These calculated values have been blurred a little, so none is exact.

Approximate r2SCAN meta-GGA puts the energy difference ΔE for Al-site substitution in the first Al0.5Ga0.5As atomic layer, measured from the main interface site for substitutional Sc on the Al or Ga site at the Al0.5Ga0.5As/GaAs(001) heterointerface (1.56×10¹⁴ per cm²) at about 0.07 eV.
The approximate r2SCAN+rVV10 with HSE06 band edges number for the Ec(WSe2) - Ec(YTaO4) of the hexagonal WSe2 (0001)/monoclinic YTaO4 (001) heterojunction is about -0.3 eV.
Result for substitutional B on the Ga or In site at the In0.5Ga0.5P/GaAs(001) heterointerface (0.78×10¹⁴ per cm²), approximate r2SCAN meta-GGA level, interface segregation energy with respect to a bulk-like site in GaAs: -0.02 eV.
According to approximate r2SCAN meta-GGA, the interface segregation energy with respect to a bulk-like site in AlN for substitutional Mn on the Al or Ga site at the AlN/GaN(0001) heterointerface (2.85×10¹⁴ per cm²) (remark: a nearly equal site gives another shift) equals 0.00 eV.
For the orthorhombic Rb2PtS2 (001)/tetragonal Cu2CdGeTe4 (110) heterojunction, we find the approximate r2SCAN+rVV10 with HSE06 band edges Ec(Rb2PtS2) - Ec(Cu2CdGeTe4) to be about 1.95 eV.
The approximate r2SCAN meta-GGA data give the transition level ε(+/0) measured from the VBM for a Ca atom occupying a Hf lattice site complexed with a Si atom occupying a Hf lattice site in monoclinic hafnium oxide (P2_1/c) (remark: the host may rearrange around Ca_Hf–Si_Hf(+1); a lower state of Ca_Hf–Si_Hf(+1) may be missing; the host may rearrange around Ca_Hf–Si_Hf(0)) as -0.10 eV.
We consider a Σ9(221) grain boundary in Ir with H at interstitial sites 1 and 3, for which the approximate r2SCAN meta-GGA mean segregation energy ΔE_seg per point defect is about -0.3 eV.
For a solid solution of phosphorus in cobalt at a temperature of 400 K, the approximate r2SCAN meta-GGA solute segregation energy at the strongest trapping site is about -1.42 eV.
